Estimates from a network trained on simulations for real and hypothetical materials (not calculations)

With ML-r²SCAN+rVV10, we obtain for amorphous Al77Ca15P8 oxide (remark: a learned potential made the glass) an energy of formation of -3.20 eV atom⁻¹.

Calculations on a-As24S41Te35 with ML-r²SCAN+rVV10 (remark: a learned potential made the glass) yield an energy of formation of 0.04 eV atom⁻¹.